# ML estimates for known or invented materials (not calculations)

At the ML-r²SCAN level, CrMg2Sc3S8 in Pmm2 shows a m_e* of 1.19 m0.
At the ML-r²SCAN level, Sc2Te3O9 in Pnma shows a m_e* of 1.94 m0.
According to ML-r²SCAN+U, Ba8Fe4Sn3Bi2O23 in C2/m has a m_e* of 4.4 m0.
According to ML-r²SCAN+rVV10, Si13H8BrN3O in P-1 has a m_e* of 1.39 m0.
At the ML-r²SCAN+rVV10 level, Dy2BaTe4 in Cmcm shows a m_e* of 0.44 m0.
According to ML-r²SCAN, Ir2HgS4 in Fd-3m has a m_e* of 0.35 m0.
According to ML-r²SCAN+rVV10, ZnSr2TeS5 in Cmc21 has a m_e* of 0.39 m0.
According to ML-r²SCAN+rVV10, without spin-orbit coupling, over all directions, Ca3Se2Cl2 in R-3m has a m_e* of 0.68 m0.
At the ML-r²SCAN level, Mo6ScLa3O24 in R3m shows a m_e* of 5.5 m0.
At the ML-r²SCAN+rVV10 level, TiZr2Pb3O12 in P2/c shows a m_e* of 0.48 m0.
According to ML-r²SCAN, Mn3Cu2Te4 in Pbcn has a m_e* of 1.61 m0.
According to ML-r²SCAN+rVV10, NbVF10 in P-1 has a m_e* of 30 m0.
At the ML-r²SCAN+rVV10 level, Re6Cs4Te13 in C2/c shows a m_e* of 2.19 m0.
At the ML-r²SCAN level, Li5BiTe in C2/m shows a m_e* of 0.33 m0.
At the ML-r²SCAN+rVV10 level, AlGaGeSiAs2 in P63mc shows a m_e* of 0.34 m0.
At the ML-r²SCAN level, VScTlSe3 in P21/m shows a m_e* of 1.80 m0.
According to ML-r²SCAN+rVV10, Y2KF7 in Pnma has a m_e* of 0.74 m0.
According to ML-r²SCAN+U, GeWV2O8 in Pmma has a m_e* of 2.20 m0.
According to ML-r²SCAN+rVV10, CaKCsBr4 in I4mm has a m_e* of 0.41 m0.
At the ML-r²SCAN+rVV10 level, Gd2Rb3Br9 in P-3m1 shows a m_e* of 14.8 m0.
At the ML-r²SCAN+rVV10 level, BiSc2CeSr4O12 in P21/c shows a m_e* of 11.7 m0.
At the ML-r²SCAN+rVV10 level, CsRb2KCl4 in P2/m shows a m_e* of 0.44 m0.
According to ML-r²SCAN, Li2Sr3Mg2P4 in P-3m1 has a m_e* of 0.52 m0.
According to ML-r²SCAN, BiNb4Er3O16 in P2/m has a m_e* of 1.89 m0.
According to ML-r²SCAN+rVV10, C2H5FeP2O2S in P21/c has a m_e* of 12.5 m0.
At the ML-r²SCAN+rVV10 level, NpSr2Rb3S6 in C2/m shows a m_e* of 6.0 m0.
According to ML-r²SCAN+rVV10, CsYCdCl6 in R3 has a m_e* of 0.76 m0.
At the ML-r²SCAN level, RbNa2ZrF8 in P2/m shows a m_e* of 25.3 m0.
At the ML-r²SCAN+rVV10 level, C10H7ClN4O7 in P-1 shows a m_e* of 8.4 m0.
According to ML-r²SCAN+rVV10, O12H40As2Mn3N8S8 in P-1 has a m_e* of 1.71 m0.
According to ML-HSE06 with spin-orbit coupling where it matters, over all directions, SnZn2S2Cl4 in P-4m2 has a m_e* of 0.42 m0.
According to ML-r²SCAN+rVV10, Ag3TlY2S5 in P1 has a m_e* of 0.60 m0.